Estimates from a network trained on simulations for materials that may not exist (not simulated directly)

Within ML-r2SCAN+rVV10, PbFCl-type CaHBr(001) on zinc-blende ZnTe(110) (remark: this method failed a lab check) is found to have an interfacial work of separation of 0.17 J/m2.

Within ML-r2SCAN+rVV10, hexagonal MoSe₂(0001) on hexagonal Li₃As(0001) (remark: this method failed a lab check) is found to have an interfacial work of separation of 0.44 J/m2.

Within ML-r2SCAN+rVV10, Fm-3m LaSe(100) on P2/c ZnWO4(110) (remark: this method failed a lab check) is found to have an interfacial work of separation of 1.67 J/m2.

Within ML-r2SCAN+rVV10, tetragonal Sm₂O₂Te(103) on chalcopyrite CaGeN₂(001) (remark: this method failed a lab check) is found to have an interfacial work of separation of 1.54 J/m2.